Estimates, from a fitted model

Columns: ML-estimated band gap [eV]; ML-estimated melting point [K]; ML-estimated volume per atom [Å³]; ML-estimated formation enthalpy per atom [eV/atom]; ML-estimated Debye temperature [kelvin]
K1.6Rb0.4CdTe2O6 is 3.9, 1032, 17.8, -1.5, 244
Cs2AgYbCl6 (cesium silver ytterbium chloride) is 3.5, 976, 30, -2.2, 167
Eu0.2Zn0.8Te (europium zinc telluride) is 1.7, 1337, 29, -0.8, 189
NaAs (space group P21/c) is 1.1, 852, 24, -0.40, 243
Cs4GeCl6 is 4.3, 766, 36, -1.9, 136
Ag2.4Li0.6SeH is 1.4, 846, 16.2, -0.22, 184
SrYAgTe3 is 1.5, 1428, 30, -1.4, 185
Mn0.1Cr2Co0.9O4 (manganese chromium cobalt oxide) is 2.7, 2316, 10.4, -2.1, 572
ZrLiPS4 is 2.3, 1138, 21, -1.2, 280
NdCoS3 is 0.70, 1465, 18.5, -1.4, 328
In2CuAuSe4 (indium copper gold selenide) is 0.8, 1128, 25, -0.44, 190
Tb(GaS2)3 is 2.7, 1345, 21, -1.3, 292
Ge0.1Pb0.9Se0.98S0.02 is 0.25, 1210, 28, -0.47, 170
RbMnI3 (rubidium manganese iodide) is 3.4, 793, 39, -1.2, 112
Fe0.6Co0.4PO4 is 1.9, 1301, 11.4, -2.1, 549
BaCdSe2 (barium cadmium selenide) is 2.3, 1383, 30, -1.5, 195
KErCdSe3 (potassium erbium cadmium selenide) is 2.5, 1350, 28, -1.5, 186
Y4Si(SeO)4 (space group C2/m) is 2.0, 1846, 18.8, -2.9, 315
tetragonal Lu0.15Er0.85VO4 (lutetium erbium vanadium oxide) (space group I41/amd, #141) is 3.7, 2022, 13.1, -3.2, 418
N0.9Br0.1O2 is 3.0, 332, 13.3, -0.11, 224
monoclinic LiSm(PS3)2 (space group P21/c, #14) is 2.7, 1105, 21, -1.1, 262
NaInMo2O6 (sodium indium molybdenum oxide) is 1.2, 1512, 11.6, -2.0, 483
Sr3N2 (strontium nitride) is 1.0, 1527, 23, -0.70, 292
Rb2Li2TiS4 (rubidium lithium titanium sulfide) is 3.0, 1120, 26, -1.5, 231